Machine-learning estimates, not calculations

At the ML-predicted r2SCAN+rVV10 level, Pd (111) on WB (110) (remark: this method has passed no lab check, and failed one on pairs that react) shows a reversible work per unit area to separate the interface into two free surfaces of 3.98 J m-2.

According to ML-predicted r2SCAN+rVV10, Ga (010) on HfC (110) (remark: this method has passed no lab check, and failed one on pairs that react) has a reversible work per unit area to separate the interface into two free surfaces of 3.1 J m-2.

At the ML-predicted r2SCAN+rVV10 level, Ir (110) (Fm-3m)/Pd3B (001) (Pnma) shows a work per unit area to separate the interface into two free surfaces of 4.1 J m-2.

According to ML-predicted r2SCAN+rVV10, Si3Ge (110) (P-4m2) [diamond structure (100)]/CuAlO2 (10-10) (P63/mmc) has a work per unit area to separate the interface into two free surfaces of 1.09 J m-2.

According to ML-predicted r2SCAN+rVV10, NdOBr (001) (P4/nmm)/Sr3Sn2O7 (100) (Cmcm) has a work per unit area to separate the interface into two free surfaces of 0.41 J m-2.

At the ML-predicted r2SCAN+rVV10 level, Ca4As2O (101) (I4/mmm)/SrMg2As2 (0001) (P-3m1) shows a work per unit area to separate the interface into two free surfaces of 1.08 J m-2.

At the ML-predicted r2SCAN+rVV10 level, Mn5Ge3 (10-10) (P63/mcm)/ThRh3 (111) (Pm-3m) shows a work per unit area to separate the interface into two free surfaces of 3.28 J m-2.

According to ML-predicted r2SCAN+rVV10, NaInS2 (10-14) (R-3m)/ZnS (100) (F-43m) has a work per unit area to separate the interface into two free surfaces of 0.72 J m-2.

According to ML-predicted r2SCAN+rVV10, Cu (111) (Fm-3m)/PrB6 (111) (Pm-3m) has a work per unit area to separate the interface into two free surfaces of 2.19 J m-2.

At the ML-predicted r2SCAN+rVV10 level, Pm-3m LaZn(110) on P21/c SrBiO3(10-1) (remark: this method failed a lab check: work of separation) shows a work per unit area to separate the interface into two free surfaces of 3.83 J m-2.

At the ML-predicted r2SCAN+rVV10 level, Cmcm SrSn(010) on Immm K2PtS2(001) (remark: this method failed a lab check: work of separation) shows a work per unit area to separate the interface into two free surfaces of 0.41 J m-2.

According to ML-predicted r2SCAN+rVV10, Ti6Ge5 (010) (Ibam)/SrSn (111) (Cmcm) has a work per unit area to separate the interface into two free surfaces of 1.48 J m-2.

According to ML-predicted r2SCAN+rVV10, HfC (100) (Fm-3m)/HoRh (111) (Pm-3m) has a work per unit area to separate the interface into two free surfaces of 2.84 J m-2.

At the ML-predicted r2SCAN+rVV10 level, SrTl (111) (Pm-3m)/Co3O4 (111) (Fd-3m) (remark: this method failed a lab check: work of separation) shows a work per unit area to separate the interface into two free surfaces of 2.99 J m-2.

At the ML-predicted r2SCAN+rVV10 level, Ta4AlC3 (0001) (P63/mmc)/TiAl3 (112) (I4/mmm) shows a work per unit area to separate the interface into two free surfaces of 4.12 J m-2.

According to ML-predicted r2SCAN+rVV10, Cr5B3 (112) (I4/mcm)/NbIr (110) (P4/mmm) has a work per unit area to separate the interface into two free surfaces of 5.35 J m-2.

According to ML-predicted r2SCAN+rVV10, P63/mmc La(0001) on P63/mmc BaAgSb(0001) (remark: this method failed a lab check: work of separation) has a work per unit area to separate the interface into two free surfaces of 1.07 J m-2.

At the ML-predicted r2SCAN+rVV10 level, Ta (100) (Im-3m)/SrZrO3 (001) (Pnma) (remark: this method failed a lab check: work of separation) shows a work per unit area to separate the interface into two free surfaces of 2.42 J m-2.

According to ML-predicted r2SCAN+rVV10, Ta (110) on SrMoO4 (001) (remark: this method failed a lab check: a work of adhesion's change between two substrates) has a reversible work per unit area to separate the interface into two free surfaces of 1.77 J m-2.

According to ML-predicted r2SCAN+rVV10, Ti(0001) on Ni2Si(210) (Co2Si structure) (remark: this method has passed no lab check, and failed one on pairs that react) has a reversible work per unit area to separate the interface into two free surfaces of 4.65 J m-2.

According to ML-predicted r2SCAN+rVV10, ScPd3 (111) (Pm-3m)/GaSe (0001) (P63/mmc) (remark: this method failed a lab check: work of separation) has a work per unit area to separate the interface into two free surfaces of 0.95 J m-2.

According to ML-predicted r2SCAN+rVV10, Ti2N (210) (P42/mnm)/WC (10-10) (P-6m2) has a work per unit area to separate the interface into two free surfaces of 5.31 J m-2.

According to ML-predicted r2SCAN+rVV10, ThIr5 (11-21) (P6/mmm)/Ti2InN (0001) (P63/mmc) has a work per unit area to separate the interface into two free surfaces of 5.5 J m-2.

At the ML-predicted r2SCAN+rVV10 level, CaNb2O6 (100) (Pbcn)/Mg2GeO4 (111) (Fd-3m) shows a work per unit area to separate the interface into two free surfaces of 2.42 J m-2.

According to ML-predicted r2SCAN+rVV10, MgPd (110) (Pm-3m)/NbAs (001) (I41md) has a work per unit area to separate the interface into two free surfaces of 3.05 J m-2.

According to ML-predicted r2SCAN+rVV10, CaPtF6 (01-12) (R-3)/ZnO (11-20) (P63mc) has a work per unit area to separate the interface into two free surfaces of 0.96 J m-2.

According to ML-predicted r2SCAN+rVV10, SrMg (110) (Pm-3m)/Nb6C5 (11-1) (C2/m) has a work per unit area to separate the interface into two free surfaces of 2.28 J m-2.

According to ML-predicted r2SCAN+rVV10, Pd3Sn (100) (Pm-3m)/AlSb (100) (F-43m) (remark: this method failed a lab check: work of separation) has a work per unit area to separate the interface into two free surfaces of 2.8 J m-2.

At the ML-predicted r2SCAN+rVV10 level, CsPbCl3 (100) (Pm-3m)/KCl (100) (Fm-3m) shows a work per unit area to separate the interface into two free surfaces of 0.26 J m-2.

According to ML-predicted r2SCAN+rVV10, Pnnm RuAs2(010) on I-42d CuAlTe2(103) has a work per unit area to separate the interface into two free surfaces of 1.03 J m-2.

At the ML-predicted r2SCAN+rVV10 level, YbHg (100) (Pm-3m)/RbAlF4 (111) (P4/mbm) (remark: this method failed a lab check: work of separation) shows a work per unit area to separate the interface into two free surfaces of 0.94 J m-2.

At the ML-predicted r2SCAN+rVV10 level, Au (100) (Fm-3m)/RbErS2 (10-14) (R-3m) (remark: this method failed a lab check: work of separation) shows a work per unit area to separate the interface into two free surfaces of 0.95 J m-2.